Approximate values: calculated results with some random noise added.

Using approximate r²SCAN, we find that the (0 0 1) in-plane migration barrier for C migration by the interstitial mechanism in InGaAs2 (P-4m2, ordered zinc-blende, charge +2) is 0.93 eV.
Evaluating the 3D migration barrier for vacancy-assisted diffusion of substitutional O on Si sites in diamond-cubic Si (Fd-3m, q=0, unpaired electrons: 2) (remark: If the spin changes on the way, to 0 unpaired electrons, the barrier in r2SCAN could be as low as 1.97 eV; If the spin changes on the way, to 0 unpaired electrons, the barrier in HSE06 could be as low as 2.16 eV; In r2SCAN, in the smaller cell, this record's own spin lies at only 1.89 eV at the highest saddle of the path with 0 unpaired electrons) with approximate r²SCAN gives about 2.52 eV.
Based on approximate r²SCAN, the 3D migration barrier for vacancy-assisted diffusion of substitutional Cu on Mg sites in rock-salt MgO (Fm-3m, q=-2, unpaired electrons: 1) (remark: The lowest form has the vacancy as far from the guest as the definition allows, so they may repel, and be kept together only by the definition) is estimated at about 2.5 eV.
In this work, the 3D migration barrier for Brᵢ migration in tetragonal SrTiO₃ (I4/mcm, q=-1) (remark: r2SCAN's barrier changed by +0.34 eV from the smaller supercell to the larger, so it may not be converged in the cell's size) at the approximate r²SCAN level is 2.11 eV.
For vacancy-assisted diffusion of substitutional Fe on B sites in zinc-blende BN (F-43m, q=-3, unpaired electrons: 1), the 3D migration barrier at the approximate r²SCAN level of theory is 4.91 eV.
For Be migration by the vacancy mechanism in BAs (F-43m, zinc-blende, on B's site, paired with a vacancy of B, charge -4) (remark: The guest and the vacancy have formal charges of one sign, so they may repel, and be kept together only by the definition; In r2SCAN a form with the empty site further from the guest, or the host further rearranged, lies up to 0.3 eV below the lowest compact form; The r2SCAN search in 216 sites also met a path whose top is at only about 3.1 eV), the approximate r²SCAN 3D migration barrier is 3.54 eV.
Evaluating the Em along [0 1 0] for Nᵢ migration in β-Ga₂O₃ (C2/m, q=+1, unpaired electrons: 2) (remark: If the spin changes on the way, to 0 unpaired electrons, the barrier in r2SCAN could be as low as 1.16 eV, or lower if opposite spins part; If the spin changes on the way, to 0 unpaired electrons, the barrier in HSE06 could be as low as 1.17 eV, or lower if opposite spins part; In r2SCAN, in the smaller cell, this record's own spin lies at only 1.11 eV at the highest saddle of the path with 0 unpaired electrons) with approximate r²SCAN gives about 1.5 eV.
Next is vacancy-assisted diffusion of substitutional Ga on Si sites in diamond-cubic Si (Fd-3m, q=-1, unpaired electrons: 2), where approximate HSE06 puts the 3D migration barrier at 1.73 eV.
For vacancy-assisted diffusion of substitutional N on O sites in α-quartz SiO₂ (P3₂21, q=+1) (remark: r2SCAN's barrier changed by -0.33 eV from the smaller supercell to the larger, so it may not be converged in the cell's size; In r2SCAN a form with the empty site further from the guest, or the host further rearranged, lies up to 1.1 eV below the lowest compact form; The r2SCAN search in 72 sites also met a path whose top is at only about 3.4 eV), the 3D migration barrier expected from approximate HSE06 is 4.21 eV.
Approximate r²SCAN puts the 3D migration barrier for Niᵢ migration in zinc-blende ZnSe (F-43m, q=+1, unpaired electrons: 1) (remark: The search reached its limit of time before it had tried every likely hop, so a lower path is likelier than usual) at 0.28 eV.
